Estimated by a model fitted to DFT

estimated r2SCAN+rVV10 run on hexagonal Ti2GaN(0001)/tetragonal Cu2CdSnTe4(001) stack (remark: this method failed a lab check: work of separation) finished: W_sep = 2.77 J m-2
estimated r2SCAN+rVV10 run on tetragonal Nb4N5(100)/orthorhombic La4O4Se3(100) stack (remark: this method failed a lab check: work of separation) finished: W_sep = 1.16 J m-2
estimated r2SCAN+rVV10 run on TiN(001) in contact with baddeleyite-structured ZrO2(001) (remark: this method failed a lab check: a work of adhesion's change between two substrates) finished: W_sep = 1.09 J m-2
estimated r2SCAN+rVV10 run on TiSi2(010) [Cmcm]/tetragonal ThOSe(001) stack (remark: this method failed a lab check: work of separation) finished: W_sep = 1.02 J m-2
estimated r2SCAN+rVV10 run on Sn(100) in contact with ScB2(10−11) (remark: this method has passed no lab check, and failed one on pairs that react) finished: W_sep = 1.9 J m-2
estimated r2SCAN+rVV10 run on Cmcm LaRh(010) on Pm-3m NbRh3(100) finished: W_sep = 2.93 J m-2
estimated r2SCAN+rVV10 run on Mo(110) on Ta2Si(112) (CuAl2 structure) (remark: this method has passed no lab check, and failed one on pairs that react) finished: W_sep = 4.6 J m-2
estimated r2SCAN+rVV10 run on TaN(10-10) [P-62m]/orthorhombic CrB4(100) stack finished: W_sep = 6.74 J m-2
estimated r2SCAN+rVV10 run on orthorhombic Cu3Al(001)/cubic Ca(110) stack finished: W_sep = 1.94 J m-2
estimated r2SCAN+rVV10 run on hexagonal V2GaC(0001)/TiSi2(010) [Cmcm] stack finished: W_sep = 4.96 J m-2
estimated r2SCAN+rVV10 run on Fd-3m Pd13Te3(111) on P63/mmc Zn(0001) finished: W_sep = 2.95 J m-2
estimated r2SCAN+rVV10 run on orthorhombic Cu3Al(100)/rhombohedral MgTiO3(0001) stack (remark: this method failed a lab check: work of separation) finished: W_sep = 0.91 J m-2
estimated r2SCAN+rVV10 run on rhombohedral KLaS2(10-14)/cubic Na3OCl(100) stack finished: W_sep = 1.41 J m-2
estimated r2SCAN+rVV10 run on cubic Rb3AuO(100)/orthorhombic BaI2(100) stack finished: W_sep = 0.72 J m-2
estimated r2SCAN+rVV10 run on cubic LuPd(110)/monoclinic MoTe2(001) stack finished: W_sep = 1.46 J m-2
estimated r2SCAN+rVV10 run on tetragonal YSi2(001)/tetragonal Sn(110) stack finished: W_sep = 1.55 J m-2
estimated r2SCAN+rVV10 run on cubic Ta(110)/orthorhombic YSi(001) stack finished: W_sep = 3.02 J m-2
estimated r2SCAN+rVV10 run on trigonal Sc2C(01-11)/tetragonal Zr2Ni(101) stack finished: W_sep = 2.65 J m-2
estimated r2SCAN+rVV10 run on RuAl(110) in contact with TiSi(210) (remark: this method has passed no lab check, and failed one on pairs that react) finished: W_sep = 4.04 J m-2
estimated r2SCAN+rVV10 run on tetragonal In(110)/cubic VH2(110) stack finished: W_sep = 1.47 J m-2
estimated r2SCAN+rVV10 run on tetragonal Nb3B2(110)/trigonal HfTe2(0001) stack finished: W_sep = 1.74 J m-2
estimated r2SCAN+rVV10 run on cubic LaRh2(100)/cubic Cu3Au(110) stack finished: W_sep = 2.99 J m-2
estimated r2SCAN+rVV10 run on Pm-3m ThTe(110) on P-421c Pd4Se(001) finished: W_sep = 3.58 J m-2
estimated r2SCAN+rVV10 run on cubic HfIr3(111)/cubic Si(110) stack (remark: this method failed a lab check: work of separation) finished: W_sep = 4.29 J m-2
estimated r2SCAN+rVV10 run on Li(110) on RhSi(001) (FeSi structure) (remark: this method has passed no lab check, and failed one on pairs that react) finished: W_sep = 2.27 J m-2
estimated r2SCAN+rVV10 run on I4/mmm TaNi2(001) on Pnma Co2Si(100) finished: W_sep = 5.3 J m-2
estimated r2SCAN+rVV10 run on P63/mmc NiSb(10-10) on Pnma NaMgF3(010) (remark: this method failed a lab check: work of separation) finished: W_sep = 0.25 J m-2
estimated r2SCAN+rVV10 run on cubic KI(110)/cubic BeTe(110) stack finished: W_sep = 0.19 J m-2
estimated r2SCAN+rVV10 run on tetragonal TaTe4(100)/cubic Ta(100) stack finished: W_sep = 2.92 J m-2
estimated r2SCAN+rVV10 run on Im-3m K(111) on P63/mmc C(0001) finished: W_sep = 0.4 J m-2
estimated r2SCAN+rVV10 run on Fd-3m Ge(100) on R3m InSe(0001) finished: W_sep = 0.36 J m-2
estimated r2SCAN+rVV10 run on Pa-3 PtP2(100) on P4/nmm PbClF(001) finished: W_sep = 0.74 J m-2